## La2SrPtO6 [R-3]
ML-r²SCAN with spin–orbit coupling results
conduction band spin-splitting energy: 0 meV

## NbO2Cl [C2/m]
ML-r²SCAN with spin–orbit coupling results
conduction band spin-splitting energy: 0 meV

## AuSeCl [Pnma]
ML-r²SCAN with spin–orbit coupling results
conduction band spin-splitting energy: 0 meV

## Al2OSe2 [R-3m]
ML-r²SCAN with spin–orbit coupling results
conduction band spin-splitting energy: 0 meV

## K2Th(BO3)2 [R-3m]
ML-r²SCAN with spin–orbit coupling results
conduction band spin-splitting energy: 0 meV

## CsTl2PbCl5 [Immm]
ML-r²SCAN with spin–orbit coupling results
conduction band spin-splitting energy: 0 meV

## Fr2K2NbAlBr12 [Fm-3m]
ML-r²SCAN with spin–orbit coupling results
conduction band spin-splitting energy: 0 meV

## CsK6Rb2Pa3F24 [I-4m2]
ML-r²SCAN with spin–orbit coupling results
conduction band spin-splitting energy: 0 meV